{"compound": "As₇B₈Sb", "space_group": "F-43m, No. 216", "method": "ML-r2SCAN meta-GGA", "largest longitudinal d [pC/N]": 1.1}
{"compound": "SrHo₂CuO₅ (strontium holmium copper oxide)", "space_group": "Pnma, No. 62", "method": "ML-r2SCAN shifted to the HSE06 gap", "efficiency of an ideal solar cell 0.5 μm thick by direct absorption [%]": 0.1}
{"compound": "Al₄BaCoNiSi₂Sr", "space_group": "Pm, No. 6", "method": "ML-r2SCAN meta-GGA", "resistivity times mean free path along best axis [×10⁻¹⁶ Ω m²]": 20.3}
{"compound": "Fr4Cu3(HAsO4)2(AsO4)2", "space_group": "P21/c", "method": "ML-r2SCAN meta-GGA", "magnetic moment [μB/atom]": 0.001}